Neural-network predictions (not simulated directly).

Calculations on monolayer arsenene on Ir(111) with ML-r2SCAN+rVV10 yield an unrelaxed interfacial cleavage energy of 1.99 J/m2.

With ML-r2SCAN+rVV10, we obtain for Sb₂Te₃ monolayer on an As(011̄2) electrode an unrelaxed interfacial cleavage energy of 0.35 J/m2.

With ML-r2SCAN+rVV10, we obtain for WSSe monolayer (Se side down) on a Mg(0001) electrode an unrelaxed interfacial cleavage energy of 0.38 J/m2.

With ML-r2SCAN+rVV10, we obtain for phosphorene monolayer on a VS₂ electrode an unrelaxed interfacial cleavage energy of 0.33 J/m2.

Calculations on PdS₂ monolayer on a Zr(0001) electrode with ML-r2SCAN+rVV10 yield an unrelaxed interfacial cleavage energy of 6.73 J/m2.

With ML-r2SCAN+rVV10, we obtain for PdSe₂ monolayer on a Mo(111) electrode an unrelaxed interfacial cleavage energy of 5.21 J/m2.

With ML-r2SCAN+rVV10, we obtain for monolayer HfSe2 on Sc(0001) an unrelaxed interfacial cleavage energy of 2.12 J/m2.

Calculations on monolayer MoSSe (S side down) on VSe2 with ML-r2SCAN+rVV10 yield an unrelaxed interfacial cleavage energy of 0.31 J/m2.

Calculations on α-In₂Se₃ monolayer (tetrahedral In down) on an In(101) electrode with ML-r2SCAN+rVV10 yield an unrelaxed interfacial cleavage energy of 0.32 J/m2.

Calculations on SnS monolayer on a CuZn(110) electrode with ML-r2SCAN+rVV10 yield an unrelaxed interfacial cleavage energy of 0.82 J/m2.

With ML-r2SCAN+rVV10, we obtain for Bi₂Se₃ monolayer on a Ti₃C₂Cl₂ electrode an unrelaxed interfacial cleavage energy of 0.23 J/m2.

With ML-r2SCAN+rVV10, we obtain for PtSe₂ monolayer on a Sb(0001) electrode an unrelaxed interfacial cleavage energy of 0.27 J/m2.

With ML-r2SCAN+rVV10, we obtain for monolayer HfSe2 on Hf(0001) an unrelaxed interfacial cleavage energy of 1.97 J/m2.

With ML-r2SCAN+rVV10, we obtain for PtTe₂ monolayer on a PdTe₂ electrode an unrelaxed interfacial cleavage energy of 0.43 J/m2.

With ML-r2SCAN+rVV10, we obtain for PtSe₂ monolayer on a Zr(0001) electrode an unrelaxed interfacial cleavage energy of 3.23 J/m2.

Calculations on monolayer GaSe on Ta2Se with ML-r2SCAN+rVV10 yield an unrelaxed interfacial cleavage energy of 0.28 J/m2.

Calculations on BiOCl monolayer on a VTe₂ electrode with ML-r2SCAN+rVV10 yield an unrelaxed interfacial cleavage energy of 0.22 J/m2.

Calculations on GaSe monolayer on an Ag(100) electrode with ML-r2SCAN+rVV10 yield an unrelaxed interfacial cleavage energy of 0.52 J/m2.

With ML-r2SCAN+rVV10, we obtain for monolayer PdSe2 on Nb(110) an unrelaxed interfacial cleavage energy of 5.27 J/m2.

Calculations on ZrSe₂ monolayer on a Mg(101̄0) electrode with ML-r2SCAN+rVV10 yield an unrelaxed interfacial cleavage energy of 0.80 J/m2.

With ML-r2SCAN+rVV10, we obtain for MoSSe monolayer (Se side down) on a NbSe₂ electrode an unrelaxed interfacial cleavage energy of 0.32 J/m2.

With ML-r2SCAN+rVV10, we obtain for BiOCl monolayer on a NiSi₂(110) electrode an unrelaxed interfacial cleavage energy of 0.27 J/m2.

Calculations on MoSSe monolayer (S side down) on a Td-WTe₂ electrode with ML-r2SCAN+rVV10 yield an unrelaxed interfacial cleavage energy of 0.28 J/m2.

Calculations on PtS₂ monolayer on an AuIn₂(111) electrode with ML-r2SCAN+rVV10 yield an unrelaxed interfacial cleavage energy of 0.61 J/m2.

With ML-r2SCAN+rVV10, we obtain for WSSe monolayer (Se side down) on an Au(111) electrode an unrelaxed interfacial cleavage energy of 0.60 J/m2.

Calculations on MoSi₂N₄ monolayer on a Ca₂N electrode with ML-r2SCAN+rVV10 yield an unrelaxed interfacial cleavage energy of 0.88 J/m2.

Calculations on Sb₂Te₃ monolayer on a Cu₃Au(111) electrode with ML-r2SCAN+rVV10 yield an unrelaxed interfacial cleavage energy of 1.01 J/m2.

Calculations on WSSe monolayer (S side down) on a Ru(0001) electrode with ML-r2SCAN+rVV10 yield an unrelaxed interfacial cleavage energy of 1.46 J/m2.

Calculations on α-In₂Se₃ monolayer (octahedral In down) on an Ir(100) electrode with ML-r2SCAN+rVV10 yield an unrelaxed interfacial cleavage energy of 3.50 J/m2.

Calculations on GaTe monolayer on a NiSi₂(110) electrode with ML-r2SCAN+rVV10 yield an unrelaxed interfacial cleavage energy of 0.34 J/m2.

Calculations on WSi₂N₄ monolayer on a 1T-TaS₂ electrode with ML-r2SCAN+rVV10 yield an unrelaxed interfacial cleavage energy of 0.32 J/m2.

Calculations on WS₂ monolayer on a CuZn(110) electrode with ML-r2SCAN+rVV10 yield an unrelaxed interfacial cleavage energy of 0.53 J/m2.